Machine-learning estimates, not calculations

formula & space group & system & theory & result \\
\hline
monoclinic zirconium(IV) oxide & P2$_1$/c & Ga$_{\mathrm{Zr}}$–W$_{\mathrm{Zr}}$ & estimated hybrid DFT (HSE06) & association energy for neutral defects (isolated defects minus complex) 3.14 eV \\
zinc-blende ZnSe & F$\bar{4}$3m & Nb$_{\mathrm{Zn}}$–Cl$_{\mathrm{i}}$ & ML-estimated hybrid DFT (HSE06) & association energy for Nb$_{\mathrm{Zn}}$ (q = +1) + Cl$_{\mathrm{i}}$ (q = -1) -> (Nb$_{\mathrm{Zn}}$-Cl$_{\mathrm{i}}$) (q = 0) (isolated defects minus complex) 0.8 eV \\
monoclinic hafnium(IV) oxide & P2$_1$/c & Sn$_{\mathrm{Hf}}$–Fe$_{\mathrm{i}}$ & surrogate hybrid DFT (HSE06) & association energy for Sn$_{\mathrm{Hf}}$ (q = 0) + Fe$_{\mathrm{i}}$ (q = +1) -> (Sn$_{\mathrm{Hf}}$-Fe$_{\mathrm{i}}$) (q = +1) (isolated defects minus complex) 0.17 eV \\
BN & F-43m & K on B's site next to interstitial F & ML-estimated hybrid DFT (HSE06) & association energy for K$_{\mathrm{B}}$ (q = 0) + F$_{\mathrm{i}}$ (q = 0) -> (K$_{\mathrm{B}}$-F$_{\mathrm{i}}$) (q = 0) (isolated defects minus complex) 2.69 eV \\
w-aluminium nitride & - & Ge$_{\mathrm{Al}}$–P$_{\mathrm{Al}}$ & surrogate hybrid DFT (HSE06) & association energy for Ge$_{\mathrm{Al}}$ (q = +1) + P$_{\mathrm{Al}}$ (q = +2) -> (Ge$_{\mathrm{Al}}$-P$_{\mathrm{Al}}$) (q = +3) (isolated defects minus complex) -1.1 eV \\
β-gallium sesquioxide & C2/m & Mg$_{\mathrm{Ga}}$–Ga$_{\mathrm{i}}$ & surrogate hybrid DFT (HSE06) & association energy for Fermi energy at mid-gap (isolated defects minus complex) 2 eV \\
MgO & Fm-3m & Ba on Mg's site next to Ca on Mg's site & surrogate hybrid DFT (HSE06) & association energy for Ba$_{\mathrm{Mg}}$ (q = +1) + Ca$_{\mathrm{Mg}}$ (q = 0) -> (Ba$_{\mathrm{Mg}}$-Ca$_{\mathrm{Mg}}$) (q = +1) (isolated defects minus complex) 0.07 eV \\
4H-SiC & P63mc & Si on C's site next to Zn on Si's site & surrogate hybrid DFT (HSE06) & association energy for Si$_{\mathrm{C}}$ (q = 0) + Zn$_{\mathrm{Si}}$ (q = -2) -> (Si$_{\mathrm{C}}$-Zn$_{\mathrm{Si}}$) (q = -2) (isolated defects minus complex) -0.04 eV \\
diamond-cubic germanium & - & N$_{\mathrm{Ge}}$–Zn$_{\mathrm{Ge}}$ & ML-predicted hybrid DFT (HSE06) & association energy for Fermi energy at the valence band edge (isolated defects minus complex) 1.41 eV \\
cubic diamond (carbon) & - & Ge$_{\mathrm{C}}$–Co$_{\mathrm{i}}$ & ML-predicted hybrid DFT (HSE06) & association energy for neutral defects (isolated defects minus complex) 0.07 eV \\
zinc-blende gallium monoarsenide & - & F$_{\mathrm{As}}$–In$_{\mathrm{Ga}}$ & ML-estimated hybrid DFT (HSE06) & association energy for neutral defects (isolated defects minus complex) 0.62 eV \\
c-boron monoarsenide & - & As$_{\mathrm{B}}$–Ni$_{\mathrm{i}}$ & ML-predicted hybrid DFT (HSE06) & association energy for neutral defects (isolated defects minus complex) 0.35 eV \\